Estimated by a model fitted to DFT

surrogate r2SCAN+rVV10 predicts that P4/mmm MnPd(001) on Pm-3m ScPd3(110) has a W_sep of 3.77 J/m2.

surrogate r2SCAN+rVV10 predicts that Ir(110) on FeNi3(110) has a W_sep of 4.91 J/m2.